Estimates for ideal, clean interfaces

ML-estimated r²SCAN+rVV10 gives the Co2FeSi(110)/antimony trisulfide (101) interface (remark: this method failed a lab check: work of separation) an ideal work of separation of 1.7 J m⁻².
ML-estimated r²SCAN+rVV10 gives Fd-3m ZnGa2O4(110) on Fm-3m CaS(100) an ideal work of separation of 1 J m⁻².
ML-estimated r²SCAN+rVV10 gives the beryllium oxide (11-20)/rubidium chloride (110) interface an ideal work of separation of 0.4 J m⁻².
ML-estimated r²SCAN+rVV10 predicts that the chromium germanium telluride (0001)/rubidium hexachlorostannate (111) interface has an ideal work of separation of 0.3 J m⁻².
ML-estimated r²SCAN+rVV10 gives the titanium monosilicide (110)/YbHg(100) interface an ideal work of separation of 2.2 J m⁻².
ML-estimated r²SCAN+rVV10 predicts that the lanthanum indate (001)/magnesium heptaboride (010) interface has an ideal work of separation of 2.9 J m⁻².
ML-estimated r²SCAN+rVV10 predicts that I-42d MgSiAs2(001) on P4/nmm PbClF(001) has an ideal work of separation of 0.5 J m⁻².
ML-estimated r²SCAN+rVV10 predicts that the nickel(110)/barium stannate (100) interface (remark: this method failed a lab check: work of separation) has an ideal work of separation of 2.1 J m⁻².
ML-estimated r²SCAN+rVV10 gives CuAu(101) on a Si-ended cobalt monosilicide (111) substrate (remark: this method has passed no lab check, and failed one on pairs that react) an ideal work of separation of 2.9 J m⁻².
ML-estimated r²SCAN+rVV10 predicts that the tungsten carbide (10-10)/Ni5Ge3(100) interface has an ideal work of separation of 4.1 J m⁻².
ML-estimated r²SCAN+rVV10 predicts that the VNi3(001)/magnesium fluoride (100) interface (remark: this method failed a lab check: work of separation) has an ideal work of separation of 0.7 J m⁻².
ML-estimated r²SCAN+rVV10 gives the tantalum monoboride (111)/indium(110) interface an ideal work of separation of 2.4 J m⁻².
ML-estimated r²SCAN+rVV10 predicts that barium(110) on a strontium oxide (110) substrate (remark: this method failed a lab check: a work of adhesion's change between two substrates) has an ideal work of separation of 1.1 J m⁻².
ML-estimated r²SCAN+rVV10 gives the IrGe(011)/LaMg3(100) interface an ideal work of separation of 2.9 J m⁻².
ML-estimated r²SCAN+rVV10 gives yttrium(0001) on a sodium fluoride (001) substrate (remark: this method failed a lab check: a work of adhesion's change between two substrates) an ideal work of separation of 0.6 J m⁻².
ML-estimated r²SCAN+rVV10 predicts that the lanthanum monosulfide (100)/magnesium antimonide (0001) interface (remark: this method failed a lab check: work of separation) has an ideal work of separation of 1.1 J m⁻².
ML-estimated r²SCAN+rVV10 predicts that the lithium(110)/LuMg(100) interface has an ideal work of separation of 1.5 J m⁻².
ML-estimated r²SCAN+rVV10 predicts that the TbMg(100)/potassium magnesium fluoride (110) interface (remark: this method failed a lab check: work of separation) has an ideal work of separation of 1.1 J m⁻².
ML-estimated r²SCAN+rVV10 predicts that I4/m Nb5Se4(110) on I4/mmm Ca4Bi2O(001) (remark: this method failed a lab check: work of separation) has an ideal work of separation of 0.6 J m⁻².
ML-estimated r²SCAN+rVV10 predicts that the barium calcium tungstate (001)/cesium chloride (110) interface has an ideal work of separation of 0.5 J m⁻².
ML-estimated r²SCAN+rVV10 predicts that R-3m Bi(0001) on P-3m1 SnSe2(0001) (remark: this method failed a lab check: work of separation) has an ideal work of separation of 0.4 J m⁻².
ML-estimated r²SCAN+rVV10 gives the Hf2Ge(101)/tantalum hemicarbide (0001) interface an ideal work of separation of 4.1 J m⁻².
ML-estimated r²SCAN+rVV10 gives Pmmn RuB2(100) on Pnnm CaCl2(110) (remark: this method failed a lab check: work of separation) an ideal work of separation of 0.6 J m⁻².
ML-estimated r²SCAN+rVV10 predicts that the B13C2(0001)/chromium tetraboride (001) interface has an ideal work of separation of 4.9 J m⁻².
ML-estimated r²SCAN+rVV10 gives the ruthenium diboride (110)/iron platinum (101) interface an ideal work of separation of 3.8 J m⁻².
ML-estimated r²SCAN+rVV10 gives the YAg(111)/copper monotelluride (001) interface an ideal work of separation of 1.5 J m⁻².
ML-estimated r²SCAN+rVV10 predicts that the hexagonal gallium nitride (10-10)/Ba2ZrS4(001) interface has an ideal work of separation of 1.4 J m⁻².
ML-estimated r²SCAN+rVV10 gives lanthanum(001) on a lanthanum oxybromide (001) substrate (remark: this method failed a lab check: a work of adhesion's change between two substrates) an ideal work of separation of 0.6 J m⁻².
ML-estimated r²SCAN+rVV10 predicts that the TiRu(100)/ScNiBi(110) interface (remark: this method failed a lab check: work of separation) has an ideal work of separation of 3.1 J m⁻².
ML-estimated r²SCAN+rVV10 gives the Ni3Ge(110)/ferroelectric orthorhombic hafnium oxide (100) interface (remark: this method failed a lab check: work of separation) an ideal work of separation of 1.9 J m⁻².
ML-estimated r²SCAN+rVV10 gives the yttrium tetraboride (100)/barium hydride (001) interface (remark: this method failed a lab check: work of separation) an ideal work of separation of 2.5 J m⁻².
ML-estimated r²SCAN+rVV10 predicts that the Na2PtO2(010)/indium antimonide (110) interface has an ideal work of separation of 0.5 J m⁻².